# Surrogate-model predictions for real and hypothetical materials (not first-principles results)

[ML-r2SCAN and r2SCAN+rVV10] ScBiTe3 (Cmc21): electronic part of the polarisability (αel) = 32 Å³ per formula unit
[ML-HSE06 hybrid DFT] Sr2MnO3 (C2/c, no. 15): electronic part of the polarisability (αel) = 11 Å³ per formula unit
[ML-r2SCAN+U] Gd7YCo8Te8O48 (I-4, no. 82): electronic part of the polarisability (αel) = 66 Å³ per formula unit
[ML-r2SCAN meta-GGA] LaAg2YO2Se2 (P4mm, no. 99): electronic part of the polarisability (αel) = 24 Å³ per formula unit